a (1 0 2)-oriented CuPuSBr surface (P4/nmm) was studied in ML-r2SCAN+rVV10, where its surface energy γ equals 0.57 J/m^2.
The (011) surface of Ba2SrAlGe2 (Ibam) was studied in ML-DFT (r2SCAN), where its surface energy γ equals 0.45 J/m^2.